Surrogate-model predictions

Compound & Symmetry & Case & Theory & Remark & (+2/0) thermodynamic transition level above the valence band edge [eV] \\
\hline
diamond-cubic Ge & Fd-3m & S on Ge's site next to Te on Ge's site & ML-HSE06 & shallow levels aren't counted & 0.65 \\